According to ML-r2SCAN+U, Zn2In3CrO8 (space group No. 166) (calculated at 300 K) has an isotopically pure κph of 21 W m-1 K-1.
According to ML-DFT (r2SCAN), Ba2LaYIn3Ga5Pd4 (space group No. 25) has an estimated energy band gap of 0.0 eV.
According to ML-r2SCAN+rVV10, KSc2InMo2S8 (space group No. 2) has a shear modulus μ of 26 GPa.
According to ML-DFT (r2SCAN), crystalline ReZr on amorphous HfSiO4 (remark: a learned potential made the glass; this method failed a lab check) has an effective metal work function of 3.9 eV.
According to ML-DFT (r2SCAN), amorphous Ge68Ti23Y9 oxide (remark: a learned potential made the glass) has an estimated gap with tail states of 3.4 eV.
At the ML-DFT (r2SCAN) level, amorphous Sn0.63In0.33Si0.04O1.835 (remark: a learned potential made the glass) shows a low-frequency dielectric constant of 15.
According to ML-DFT (r2SCAN), NaLi3YPuBeF12 (space group No. 82) has an effective mass of electrons of 39 m_e.
According to ML-DFT (r2SCAN), the (100) surface of CsSnBO4 (space group F-43m) has an ionization potential of 5.5 eV.